* Sr₂(OH)₂ICl (space group No. 2): ML-r²SCAN shifted to the HSE06 gap photon energy at which the direct absorption coefficient reaches 10 μm⁻¹ 6.3 eV
* Rb₄ReH₅ (space group No. 87): ML-r²SCAN shifted to the HSE06 gap photon energy at which the direct absorption coefficient reaches 10 μm⁻¹ 2.9 eV
* Li2WGe2O6(OH)2 (space group P63/mmc): ML-r²SCAN shifted to the HSE06 gap photon energy at which the direct absorption coefficient reaches 10 μm⁻¹ 5.2 eV
* Nb₂RhIrSn₂ (space group No. 6): ML-r²SCAN shifted to the HSE06 gap photon energy at which the direct absorption coefficient reaches 10 μm⁻¹ 2.1 eV